Neural-network predictions for materials that may not exist (not first-principles results).

We ran ML-r²SCAN+rVV10 on Pm-3m KHgF3(110) on I-42d CuInSe2(110) (remark: this method failed a lab check) and found that its work of separation is 0.96 J/m².

We ran ML-HSE on NiV5O12 (space group P1) and found that its estimated band gap is 1.54 eV.

We ran ML-r²SCAN with HSE06's shift on amorphous Sn–Zn–La–Zr–O (21.7 at.% Sn, 7.3 at.% Zn, 5.5 at.% La, 2.2 at.% Zr and 63.3 at.% O) (remark: a learned potential made the glass; this method failed a lab check) and found that its estimated Tauc gap is 2.93 eV.

We ran ML-r²SCAN+rVV10 with HSE06 band edges on the tetragonal Ag$_2$BaGeS$_4$(001)/tetragonal BaHfN$_2$(001) heterojunction and found that its valence offset (film less substrate) is -1.07 eV.

We ran ML-r²SCAN+rVV10 on a neutral Te vacancy in CsIn3Te4 (space group P4/mcc) (Te-rich) and found that its formation energy is 1.95 eV.

When Sc$_6$Ge$_2$PSe$_3$ (space group C2/m, no. 12) is calculated with ML-r²SCAN, the bulk modulus is 84 GPa.

We ran ML-r²SCAN+rVV10 with HSE06 band edges on the tetragonal HgCdTe$_2$(001) [zincblende (100)]/orthorhombic Bi$_2$TeO$_5$(100) heterojunction and found that its valence offset (film less substrate) is 1.54 eV.

We ran ML-r²SCAN with HSE06 band edges on the Ni$_{\mathrm{Ga}}$ defect in ordered Ga$_{0.5}$Al$_{0.5}$As (space group R3m, no. 160) (growth conditions giving the lowest defect formation energy) (remark: further charges may be stable) and found that its formation energy with Fermi level in mid gap is 1.36 eV.